Machine-learning estimates, not calculations

At the estimated r²SCAN+rVV10 level, W2C(101)/Bi4Te3(10-11) (remark: this method failed a lab check: work of separation) shows a work of separation W_sep of 2.17 J/m^2.
According to estimated r²SCAN+rVV10, Pnma MgB4(101) on Fm-3m BaS(100) has a work of separation W_sep of 1.33 J/m^2.
At the estimated r²SCAN+rVV10 level, AgInTe2(110)/RuSi(110) shows a work of separation W_sep of 1.63 J/m^2.
According to estimated r²SCAN+rVV10, ZrW2(111)/TiIr3(111) has a work of separation W_sep of 5.99 J/m^2.
According to estimated r²SCAN+rVV10, HgIn(11-20)/ScPtSb(110) (remark: this method failed a lab check: work of separation) has a work of separation W_sep of 1.51 J/m^2.
According to estimated r²SCAN+rVV10, Sc2C(0001)/Nb2O5(100) (remark: this method failed a lab check: work of separation) has a work of separation W_sep of 4.82 J/m^2.
At the estimated r²SCAN+rVV10 level, Sc5Ge3(0001)/Ni3N(0001) shows a work of separation W_sep of 3.95 J/m^2.
According to estimated r²SCAN+rVV10, Fm-3m La(100) on P-6m2 WN(10-12) has a work of separation W_sep of 3.39 J/m^2.